Machine-learning estimates, not calculations

{"compound": "4H-CSi", "system": "pair made of Ti at the Si position and Cl at the C position", "method": "ML-estimated HSE06", "remark": "shallow levels aren't counted", "(0/+1) level relative to the valence band maximum [eV]": 2.64}
{"compound": "low quartz (O2Si)", "system": "pair made of Sr at the Si position and N at the O position", "method": "ML-HSE06", "pairing energy (> 0 is attractive) for neutral pair from neutral constituents [eV]": 2.66}
{"compound": "diamond cubic Si", "space_group": "Fd-3m", "system": "interstitial Cu next to interstitial H", "method": "ML-estimated HSE06", "pairing energy (> 0 is attractive) for Cu_{i}⁺¹ + H_{i}⁺¹ -> (Cu_{i}–H_{i})⁺² [eV]": -0.21}
{"compound": "HfO2", "space_group": "No. 29", "system": "pair made of the H interstitial and In at the Hf position", "method": "ML-estimated HSE06", "pairing energy (> 0 is attractive) for In_{Hf}⁻¹ + H_{i}⁺¹ -> (In_{Hf}–H_{i})⁰ [eV]": 0.4}
{"compound": "wurtzite GaN", "space_group": "P63mc", "system": "interstitial F next to interstitial N", "method": "surrogate HSE06", "remark": "shallow levels aren't counted", "(+1/+2) level's depth below the conduction band minimum [eV]": 2.26}
{"compound": "O2Ti", "space_group": "No. 141", "system": "Te hopping between interstitial positions, anatase, +4 charge state", "method": "ML-predicted r2SCAN", "migration barrier [eV]": 1.81}
{"compound": "Al2O3", "space_group": "No. 167", "system": "Ge hopping between interstitial positions, corundum, +2 charge state", "method": "surrogate r2SCAN", "migration barrier [eV]": 2.48}
{"compound": "monoclinic O2Zr", "system": "pair made of the Mn interstitial and the Cr interstitial", "method": "ML-predicted HSE06", "remark": "shallow levels aren't counted", "(-2/-1) level relative to the valence band maximum [eV]": 5.1}
{"compound": "wurtzite AlN", "space_group": "P63mc", "system": "Mg on Al's site next to Sn on Al's site", "method": "ML-HSE06", "pairing energy (> 0 is attractive) for Mg_{Al}⁰ + Sn_{Al}⁺¹ -> (Mg_{Al}–Sn_{Al})⁺¹ [eV]": 0.11}
{"compound": "MoS2", "space_group": "No. 194", "system": "Sc hopping between interstitial positions, bulk 2H, +1 charge state", "method": "ML-predicted r2SCAN", "migration barrier [eV]": 1.44}
{"compound": "SZn", "space_group": "No. 216", "system": "Ge hopping between interstitial positions, zinc-blende, neutral", "method": "ML-predicted HSE06", "migration barrier [eV]": 0.78}
{"compound": "OZn", "system": "pair made of Sn at the Zn position and Hf at the Zn position", "method": "ML-estimated HSE06", "remark": "shallow levels aren't counted", "(+3/+4) level's depth below the conduction band minimum [eV]": 0.96}